Properties predicted by machine learning for materials that may not exist (not calculations)

triclinic Ag₂Cr₂PS₆ in P1̄, No. 2
functional: ML-r2SCAN
shear modulus: 18.8 GPa

Fr2BeSiS4 in C2/c
functional: ML-HSE06
predicted band gap: 4.02 eV

amorphous Ga79In16Zn5 oxide
functional: ML-r²SCAN+rVV10
remark: a learned potential made the glass
ρ: 5.56 g/cm³

cubic MnCo₇ in Fm3̄m, No. 225, interstitial Co diffusion, path: the easiest
functional: ML-r²SCAN on a learned potential's paths
migration barrier: 0.23 eV

rhombohedral Cs₂NaSbBr₆ in R3, No. 146
functional: ML-r²SCAN+rVV10
predicted band gap: 3.11 eV

tetragonal AgIn₃P₂Se₂ in P4̄m2, No. 115, missing Se atom (V(Se)), in the growth that favours it most
functional: ML-r²SCAN+rVV10 with HSE06 band edges
remark: further charges may be stable
formation energy ΔEf with the Fermi level at the center of the bandgap: 1.68 eV

trigonal CaMg₂As₂ in P3̄m1, No. 164, Au atom occupying a Mg lattice site (Au(Mg))
functional: ML-DD-RSH-CAM
remark: further charges may be stable
ε(0/+) − Ev: 0.29 eV

β-Ga₂O₃–β-Al₀.₅In₀.₅GaO₃ heterointerface grown on β-Al₁.₅In₀.₅O₃(010)
functional: an ML model of a dielectric-dependent hybrid+SOC
remark: this method failed a lab check
conduction band step from β-Ga₂O₃ to β-Al₀.₅In₀.₅GaO₃: -0.11 eV

tetragonal Ba₂ZnGe₂OS₆ in P4̄2₁m, No. 113, neutral missing Ba atom (V(Ba)), Ba-rich
functional: ML-r2SCAN
formation energy E_f: 8.41 eV

CdZnTe₂ (001)–La₃Sn₇ interface
functional: ML-r2SCAN
interface energy: -0.44 J/m²

La2OS2 in P4/nmm, Mg on La's site
functional: ML-r²SCAN+rVV10 with HSE06 band edges
remark: further charges may be stable
ε(-/0) − Ev: 0.41 eV

InAlAs (In fraction 0.125)–GaPSb (Sb fraction 0.3125) heterointerface grown on Si₀.₂₅Ge₀.₇₅(001)
functional: ML-HSE06+SOC
remark: this method failed a lab check
conduction band step from In₀.₁₂₅Al₀.₈₇₅As to GaP₀.₆₈₇₅Sb₀.₃₁₂₅: 0.21 eV

non-crystalline Ga5As38S57 (at.%)
functional: an ML model of a learned potential
ρ: 3.11 g/cm³

Sr0.5Pb0.5Zr0.25Sn0.75O3/Ba0.5Sr0.5ZrO3 on LaScO3(001)
functional: an ML model of a dielectric-dependent hybrid+SOC
remark: this method failed a lab check
conduction band step from Sr₀.₅Pb₀.₅Zr₀.₂₅Sn₀.₇₅O₃ to Ba₀.₅Sr₀.₅ZrO₃: 0.29 eV

InGaAs (In fraction 0.125)–ZnSe heterointerface grown on GaAs(110)
functional: ML-HSE06+SOC
remark: this method failed a lab check
valence band step from ZnSe to In₀.₁₂₅Ga₀.₈₇₅As: 1.03 eV

non-crystalline Hf–Y–Ti–O–N (30.4 at.% Hf, 4.8 at.% Y, 1.5 at.% Ti, 48.1 at.% O and 15.2 at.% N)
functional: ML-r²SCAN+rVV10
remark: a learned potential made the glass
Young's modulus of elasticity: 151 GPa

monoclinic La₂ONCl in C2/m, No. 12, (100) slab, from the bulk band edges
functional: ML-r2SCAN
VBM depth below vacuum: 4.94 eV

monoclinic KTl₂PuF₆ in C2/m, No. 12
functional: ML-r2SCAN
electron effective mass m*: 0.58 m_0

orthorhombic Ca₈Pd₂Sb in C222₁, No. 20
functional: ML-r2SCAN
mean linear CTE at 300 K: 17.2 ppm/K

monoclinic NiInAs₆ in C2/m, No. 12
functional: ML-r2SCAN
predicted band gap: 0.00 eV

amorphous SiO₂–Hf₃Sc interface
functional: ML-r2SCAN
remark: a learned potential made the glass; this method failed a lab check
effective gate work function φm,eff: 3.52 eV

rhombohedral PbSb₂Te₄ in R3̄m, No. 166, (101̄10) slab, from the bulk band edges
functional: ML-HSE06
VBM depth below vacuum: 4.66 eV

β-(Al₀.₃₇₅Ga₀.₆₂₅)₂O₃–β-(In₀.₁₂₅Ga₀.₈₇₅)₂O₃ heterointerface grown on β-AlGaO₃(2̄01)
functional: an ML model of a dielectric-dependent hybrid+SOC
remark: this method failed a lab check
conduction band step from β-Al₀.₇₅Ga₁.₂₅O₃ to β-In₀.₂₅Ga₁.₇₅O₃: -0.73 eV

PbSnO₃–PbSn₀.₅Ti₀.₅O₃ heterointerface grown on NaTaO₃(001)
functional: an ML model of a dielectric-dependent hybrid+SOC
remark: this method failed a lab check
valence band step from PbSn₀.₅Ti₀.₅O₃ to PbSnO₃: -0.31 eV